Tl4GeS4 [Cc, monoclinic], sulfur–germanium anti-site defect pair, charge: 0; ML-DFT (r2SCAN); close anti-site pair energy: 3.6 eV
Nb2Mn3Zn [R-3m, rhombohedral], zinc–manganese anti-site defect pair, charge: 0; ML-DFT (r2SCAN); close anti-site pair energy: 0.2 eV